Properties predicted by machine learning for real and hypothetical materials (not first-principles results):

We ran ML-hybrid DFT (HSE06) on C₁₃H₁₈BrFO₃ (P2₁) and found that its predicted band gap Eg is 5.28 eV.
When In₂AsTe (P4/mmm) is calculated with ML-hybrid DFT (HSE06), the predicted band gap Eg is 0.00 eV.
We ran ML-hybrid DFT (HSE06) on MgAl2TeO6 (C2/c) and found that its predicted band gap Eg is 4.54 eV.
When NaBiSe₂ (P-3m1) is calculated with ML-HSE06 with spin-orbit coupling, the predicted band gap Eg is 1.14 eV.